Machine-learning estimates, not calculations

| compound | method | remark | work of separation [J m-2] |
|---|---|---|---|
| MgAl2O4(100) [Fd-3m]/Zn2SnO4(010) [Imma] [spinel (110)] stack | ML-predicted r2SCAN+rVV10 | - | 2.8 |
| P63/mmc GaS(0001) on R-3m RbDyS2(0001) | ML-predicted r2SCAN+rVV10 | - | 0.2 |
| Pa(101) [I4/mmm]/Cr2AlC(0001) [P63/mmc] stack | ML-predicted r2SCAN+rVV10 | - | 4.6 |
| P6/mmm ThNi2(10-11) on Fm-3m Rb2Te(111) | ML-predicted r2SCAN+rVV10 | this method failed a lab check: work of separation | 0.5 |
| film of Sr(111) on Ti-ended PbTiO3(100) | ML-predicted r2SCAN+rVV10 | this method failed a lab check: a work of adhesion's change between two substrates | 2.3 |
| film of Rh(111) on TaC(110) | ML-predicted r2SCAN+rVV10 | this method has passed no lab check, and failed one on pairs that react | 5.3 |
| Pnma Pd3B(010) on R-3m B6O(0001) | ML-predicted r2SCAN+rVV10 | this method failed a lab check: work of separation | 3.2 |
| CaCN2(01-12) [R-3m]/C(100) [Fd-3m] stack | ML-predicted r2SCAN+rVV10 | - | 1.2 |
| film of Mg(0001) on ZrSi(210) | ML-predicted r2SCAN+rVV10 | this method has passed no lab check, and failed one on pairs that react | 1.8 |
| Sn(100) on Y-ended YB2(0001) (aluminium diboride structure) | ML-predicted r2SCAN+rVV10 | this method has passed no lab check, and failed one on pairs that react | 2.3 |
| ZnO(11-20) [P63mc]/NdScO3(100) [Pnma] stack | ML-predicted r2SCAN+rVV10 | - | 1.6 |
| film of Be(0001) on ZrC(110) | ML-predicted r2SCAN+rVV10 | this method has passed no lab check, and failed one on pairs that react | 3.9 |